These calculated values have been blurred a little, so none is exact

When N on O's site next to N on O's site in zircon, ZrSiO4 is calculated with approximate HSE06, the transition level above valence band (0/-2) is 2.87 eV.
We ran approximate HSE06 on Hf at an Y site paired with Si in place of one Y atom in cubic Y2O3 [Ia-3] and found that its ε(+3/+2) above the valence band maximum is 0.97 eV.
We ran approximate HSE06 on S on the O site paired with a Na atom at an interstitial site in alpha-quartz SiO2 and found that its charge-neutral pair binding energy is 0.24 eV.
When Mg on Hf's site next to Si on Hf's site in HfO2 [Pca21] is calculated with approximate HSE06 (remark: the host may rearrange around Mg_Hf–Si_Hf(0); the host may rearrange around Mg_Hf(0)), the energy gain upon Mg_Hf(0) + Si_Hf(0) → Mg_Hf–Si_Hf(0) is 1.87 eV.
When nitrogen substituting for oxygen next to nitrogen in place of one oxygen atom in rutile SnO2 is calculated with approximate HSE06, the +3/+2 thermodynamic level (from VBM) is 1.4 eV.
We ran approximate HSE06 on the Ge_Zr-Y_Zr complex in baddeleyite (ZrO2) and found that its binding energy in the neutral charge state is 1.06 eV.
When I on Te's site next to a vacancy of Cd in zinc-blende CdTe [F-43m] is calculated with approximate HSE06, the transition level above valence band (+1/-1) is 0.16 eV.
When a Mo_In substitution paired with Sn on the In site in cubic In2O3 is calculated with approximate HSE06, the binding energy (positive if they attract) (Mo_In(+3) + Sn_In(+1) → Mo_In–Sn_In(+4)) is -1.14 eV.
We ran approximate HSE06 on migration of interstitial O in InGaAs2 [P-4m2] (ordered zinc-blende, charge 0) and found that its long-range migration barrier (within the (0 0 1) plane) is 1.66 eV.
When a complex of a Be_Al substitution and magnesium replacing an aluminum atom in w-AlN is calculated with approximate HSE06, the binding energy (positive if they attract) (Be_Al(0) + Mg_Al(0) → Be_Al–Mg_Al(0)) is -0.01 eV.
When the Sn-on-C substitution and one Al atom in place of a host C atom on neighbouring sites in diamond is calculated with approximate HSE06, the binding energy when E_F lies at mid-gap is -0.7 eV.
We ran approximate HSE06 on substitutional S on the N site paired with the C_N substitutional defect at nearest-neighbour distance in wurtzite GaN [P63mc] and found that its energy of the +1/0 transition above the valence band top is 0.53 eV.